Machine-learning estimates, not calculations

P63/mmc Sr(10-11) on Fm-3m Ir(110); ML-r2SCAN+rVV10; work of separation 3.2 J/m²
Re(0001) (P63/mmc)/NaBr(110) (Fm-3m) stack; ML-r2SCAN+rVV10 (remark: this method failed a lab check: work of separation); work of separation 0.6 J/m²
Gd2BiO2(101) (I4/mmm)/Sb2Se3(100) (Pnma) stack; ML-r2SCAN+rVV10 (remark: this method failed a lab check: work of separation); work of separation 0.6 J/m²
TiH2(101) (I4/mmm)/FeCo(110) (Pm-3m) stack; ML-r2SCAN+rVV10; work of separation 3.5 J/m²
Fm-3m Ir(111) on P63/mmc Tm(0001); ML-r2SCAN+rVV10; work of separation 5.1 J/m²
CoSi2(110) (Fm-3m)/La(110) (Fm-3m) stack; ML-r2SCAN+rVV10; work of separation 3.7 J/m²
P6222 TaGe2(0001) on P-6m2 LiPd(10-10); ML-r2SCAN+rVV10; work of separation 3.1 J/m²
LaPb3(100) (Pm-3m)/MgAu(110) (Pm-3m) stack; ML-r2SCAN+rVV10; work of separation 1.4 J/m²
IrSi(011) (Pnma)/PrN(100) (Fm-3m) stack; ML-r2SCAN+rVV10 (remark: this method failed a lab check: work of separation); work of separation 2.2 J/m²
IrO2(110) (P42/mnm)/Ta2AlC(0001) (P63/mmc) stack; ML-r2SCAN+rVV10; work of separation 5 J/m²
Pd(111) on top of Bi2O3(010); ML-r2SCAN+rVV10 (remark: this method failed a lab check: a work of adhesion's change between two substrates); work of separation 1 J/m²
W(110) (Pm-3n)/Ba2BiSbO6(11-20) (R-3) stack; ML-r2SCAN+rVV10 (remark: this method failed a lab check: work of separation); work of separation 2.5 J/m²